Task: estimate the ML-r2SCAN result for the (101) NaO8Sb3 surface (space group #71).
Answer: ionization energy 6.99 eV